Surrogate-model predictions for known or invented materials (not simulated directly).

With ML-r²SCAN, we obtain for Mn2Ge3S8 (C2/m) a crystal binding energy relative to isolated atoms of 3.76 eV atom⁻¹.
Calculations on CsPdCdO6 (P312, No. 149) with ML-r²SCAN yield a crystal binding energy relative to isolated atoms of 3.12 eV atom⁻¹.
With ML-r²SCAN+rVV10, we obtain for Nb3Pt2Te4 (Cm, No. 8) a crystal binding energy relative to isolated atoms of 5.23 eV atom⁻¹.
Calculations on BaCoIO6 (P2_1/m, No. 11) with ML-r²SCAN yield a crystal binding energy relative to isolated atoms of 4.13 eV atom⁻¹.